Values estimated by a neural network for known or invented materials (not simulated directly):

Q: What does ML-r2SCAN give for a dilute Ca impurity in cubic palladium (Fm-3m)?
A: The heat of solution from its element is -1.9 eV.